Approximate values from a learned model for materials that may not exist

Formula & Functional & Remark & Result \\
\hline
orthorhombic SrHfO3(010)/orthorhombic CaPtO3(001) interface, fit 2 & ML-r2SCAN+rVV10 with HSE06 band edges & - & Ev(SrHfO3) - Ev(CaPtO3) -0.52 eV \\
orthorhombic LaOS(201)/monoclinic ScTaO4(010) interface & ML-r2SCAN+rVV10 with HSE06 band edges & - & Ev(LaOS) - Ev(ScTaO4) 3.12 eV \\
Pbam Ca2SnO4(111) on P-3m1 ThCu2P2(10-11) & ML-r2SCAN+rVV10 with HSE06 band edges & - & Ev(Ca2SnO4) - Ev(ThCu2P2) -3.34 eV \\
orthorhombic DyCl3(021)/cubic BaSe(100) interface & ML-r2SCAN+rVV10 with HSE06 band edges & 4f levels left out & Ev(DyCl3) - Ev(BaSe) -3.41 eV \\
R-3c Al2O3(01-12) on Cmcm CaPtO3(110) & ML-r2SCAN+rVV10 with HSE06 band edges & - & Ev(Al2O3) - Ev(CaPtO3) -1.63 eV \\
P63/mmc MoSe2(0001) on Amm2 BaTiO3(100) & ML-r2SCAN+rVV10 with HSE06 band edges & - & Ev(MoSe2) - Ev(BaTiO3) 1.82 eV \\
cubic SrTiO3(110)/cubic Ge(100) interface & ML-r2SCAN+rVV10 with HSE06 band edges & - & Ev(SrTiO3) - Ev(Ge) -3.37 eV \\
hexagonal Ba4Ta2O9(0001)/hexagonal BN(0001) interface & ML-r2SCAN+rVV10 with HSE06 band edges & - & Ev(Ba4Ta2O9) - Ev(BN) 2.65 eV \\